ML estimates (not simulated directly).

cubic AlIn$_7$Sb$_8$ (#216), Mg at the In position
functional: ML-HSE06
remark: further charges may be stable
(0/-1) charge transition level above the VBM: 0.0 eV

triclinic Bi$_3$F$_{16}$Rb$_4$Sb (#1)
functional: ML-HSE06
predicted band gap: 5.6 eV

hexagonal Bi$_2$FeYb$_6$ (11$\bar{2}$1) (#189)
functional: ML-r2SCAN
surface energy per unit area: 0.8 J m⁻²

Ti36GeO36 (Cm), neutral O vacancy, O-rich
functional: ML-PBEsol
formation enthalpy: 4.4 eV

monoclinic S$_2$Sb (#12), Cl at the S position
functional: ML-HSE06
remark: further charges may be stable
(+1/0) charge transition level above the VBM: 1.4 eV

cubic Be$_2$Hf$_7$O$_{16}$ (#225), at T = 300 K
functional: ML-r2SCAN
lattice thermal conductivity without isotope scattering: 5 W m⁻¹ K⁻¹

Fm-3m Pd(111) on Fd-3m ZnAl2O4(111)
functional: ML-r2SCAN+rVV10 with HSE06 band edges
remark: this method failed a lab check
n-type SBH: 3.4 eV

orthorhombic In$_5$La (#71)
functional: ML-r2SCAN
predicted band gap: 0.0 eV

hexagonal Fe$_6$Si$_6$Zr (#191)
functional: ML-r2SCAN
remark: without LO-TO splitting
maximum zone-center phonon frequency (no LO-TO splitting): 454 cm-1

tetragonal O$_4$RbV (001) (#88)
functional: ML-r2SCAN
valence band maximum below the vacuum level: 6.4 eV

tetragonal BaIn$_6$Pt (#123)
functional: ML-r2SCAN
predicted band gap: 0.0 eV

trigonal In$_2$Mg$_2$SSe$_4$ (#164)
functional: ML-r2SCAN+rVV10
average lattice thermal conductivity κ$_L$ at 300 K without isotope scattering (Boltzmann transport equation, r2SCAN): 3.1 W m⁻¹ K⁻¹

Zr$_3$Ga$_2$ on a c-BN(001) substrate
functional: ML-r2SCAN with HSE06 band edges
remark: this method failed a lab check
n-type SBH: 3.1 eV

CuAu(101) on HfSi2(101) (C49 structure)
functional: ML-r2SCAN+rVV10
remark: this method failed a lab check
W$_{sep}$: 2.6 J m⁻²

amorphous Ga25Si5S70
functional: ML-r2SCAN+D3
remark: a learned potential made the glass
predicted bandgap without tail states: 2.0 eV

trigonal CdF$_{25}$Fe$_3$MoSn$_6$Tl (#164)
functional: ML-r2SCAN
bulk modulus B: 33 GPa

trigonal Mo$_2$Te$_3$ (#162)
functional: ML-r2SCAN+D4
ΔH$_f$: -0.1 eV/atom

CH4NaO7P2Sm (P21/c)
functional: ML-r2SCAN
remark: without LO-TO splitting
maximum zone-center phonon frequency (no LO-TO splitting): 3440 cm-1

Pb5As3O9Cl (P63/m)
functional: ML-r2SCAN
remark: without LO-TO splitting
maximum zone-center phonon frequency (no LO-TO splitting): 773 cm-1

InNb2MoO6 (Amm2), (102) surface
functional: ML-r2SCAN
surface energy per unit area: 0.9 J m⁻²

Fe-Sc-Ca amorphous alloy (12 at.% Sc and 9 at.% Ca, balance Fe)
functional: ML-r2SCAN
remark: a learned potential made the glass
energy of formation from the elements: 0.1 eV/atom

monoclinic CrLi$_5$O$_4$ (#10)
functional: ML-r2SCAN+U
m$_h$*: 9 m_e

a-B$_{0.6}$Nd$_{0.4}$O$_{1.5}$/GaN gate stack
functional: ML-r2SCAN with hybrid band edges
remark: a learned potential made the glass; this method failed a lab check; 4f levels left out
conduction band offset (barrier for electrons): 2.9 eV

a-AlSiON (19.4 at.% Al, 18.6 at.% Si, 53.3 at.% O and 8.7 at.% N)
functional: ML-r2SCAN+rVV10
remark: a learned potential made the glass
density: 2.8 g/cc

tetragonal AuGa$_3$PtZn (102) (#129)
functional: ML-r2SCAN
surface energy per unit area: 0.9 J m⁻²

monoclinic Ba$_2$Li$_2$S$_5$U (#12)
functional: ML-HSE06
predicted band gap: 2.3 eV

cubic CaCu$_3$O$_{12}$Sn$_4$ (#204)
functional: ML-HSE06
high-frequency dielectric constant: 4.3

C20H24N2O6S2 (P-1), (010) surface, from the bulk band edges
functional: ML-HSE06
valence band maximum below the vacuum level: 6.0 eV

orthorhombic Ag$_2$SSnTe$_2$ (#36), Sn vacancy
functional: ML-r2SCAN+rVV10 with HSE06 band edges
remark: further charges may be stable
(0/-1) charge transition level above the VBM: 0.3 eV

Na2Li2SrAs2 (R-3m)
functional: ML-HSE06+D3
ΔH$_f$: -0.9 eV/atom

orthorhombic Ca$_4$NSbSe (#63)
functional: ML-r2SCAN+rVV10
electron band mass: 0.3 m_e

CsCl-type SSr (211), from the bulk band edges
functional: ML-HSE06
valence band maximum below the vacuum level: 4.5 eV